Q: What does ML-r²SCAN give for AsBr₃Cd₃ (11-23) (No. 160)?
A: The surface energy is 0.23 J/m².

Q: What does ML-r²SCAN give for MnNi₂Sn₃ (No. 65)?
A: The estimated band gap is 0.00 eV.

Q: What does ML-r²SCAN+rVV10 give for Pm-3m ZrRh₃(100) on Cmce Bi₂TeO₆(010) (remark: this method failed a lab check)?
A: The work of separation is 3.38 J/m².

Task: estimate the ML-r²SCAN result for Cu₂HfLu₄O₁₁Zn₂ (20-1) (No. 12).
Answer: surface energy 0.96 J/m²

Q: What does ML-r²SCAN give for C₂Co₃Ge₈Ta₆ (No. 51)?
A: The mean linear thermal expansion at 300 K is 8.1 ppm/K.

Task: estimate the ML-PBEsol+U result for Mn2FeHO5 (P-1).
Answer: electronic permittivity 6.98

Task: estimate the ML-DD-RSH-CAM result for an O interstitial in B₄O₇Pt (No. 31) (remark: further charges may be stable).
Answer: transition level above valence band (+1/0) 1.29 eV

Q: What does ML-r²SCAN+rVV10 give for ordered Ba₂SI₁.₅Cl₀.₅ (011) (No. 62)?
A: The surface energy is 0.41 J/m².

Q: What does ML-r²SCAN with HSE06 band edges give for the TiRe/SiGe(001) interface (remark: this method failed a lab check)?
A: The electron barrier is 0.51 eV.

Q: What does ML-HSE06 with spin–orbit coupling give for the junction between Al₀.₆₈₇₅Ga₀.₃₁₂₅P₀.₈₁₂₅Sb₀.₁₈₇₅ and In₀.₃₇₅Ga₀.₆₂₅As₀.₇₅Sb₀.₂₅ on a (001) Si substrate (remark: this method failed a lab check)?
A: The hole barrier from the first layer into the second is -0.92 eV.

Q: What does ML-r²SCAN give for a neutral missing Nb atom in HgNb₂O₆ (No. 2) (Nb-rich limit)?
A: The formation energy is 13.80 eV.

Q: What does ML-r²SCAN give for Cu₂Si₂Sr (110) (No. 139)?
A: The work function is 3.52 eV.